Estimates, from a fitted model

# ML-estimated fundamental band gap [eV]
ErCsHgSe₃ | 2.47
hexagonal Li₂.₆Fe₀.₄N (P6/mmm, No. 191) | 1.38
Na₂SiTeO₆ | 4.47
Cu₃SnGeS₆ | 1.34
Ga₀.₂Si₀.₈ | 0.70
CaNb2V2O11 | 2.23
Cd₀.₂In₁.₉Al₀.₅Ag₀.₄Te₄ | 0.94
Na₂Tm₄Cr₄Se₄O₂₅ | 2.77
Ga₁.₈₄In₀.₁₆HgS₄ | 2.83
Ho₂TlHS₄ | 2.29
orthorhombic Hf₁.₈Ti₀.₂O₄ (Pbcn, No. 60) | 4.01
Si₄Fe | 0.44
TaAsO5 | 4.28
TiCo₀.₅Ni₀.₅O₃ | 2.26
LuNO₃ | 3.58
Zn₀.₉₄Y₀.₀₆O | 3.23
Cu₂Sr(BS₃)₂ | 2.52
CsPbBr₂.₅₈Cl₀.₄₂ | 2.43
P₀.₉₅F₀.₀₅S | 2.80
orthorhombic SmLaSe₃ (Cmcm, No. 63) | 1.54
K₂Ga₂GeS₆ | 3.21
Ag₀.₆₅Bi₀.₄₀₉₅La₀.₀₄₀₅I₂ | 1.73
CdTe₀.₇₅S₀.₂₅ | 1.47
RbTe₀.₀₅Pb₀.₉₅Br₃ | 2.36